Estimates, from a fitted model

Columns: ML-estimated thermal conductivity [W/mK]; ML-estimated θ_D [K]; ML-estimated hardness [GPa]; ML-estimated volume per atom [Å^3]; ML-estimated Young's modulus [gigapascals]
Cu3NbS3.95Se0.05: 3.9 289 3.29 20.4 62
P₀.₉₉Sb₀.₀₁C₆F₁₅: 1.6 194 1.53 13.08 10.6
MgBrF: 3.8 312 1.64 18.67 59
ScSiAsO₆: 9 699 11.2 10.43 251
ErAlO₃: 6.7 598 12.8 10.07 304
Yb₃Bi₅O₁₂: 2.0 282 4.86 15.37 101
Sc₀.₉₆In₀.₀₄YO₃: 3.4 591 9.7 12.30 226
Li(NiS)₂: 13 329 2.49 14.73 78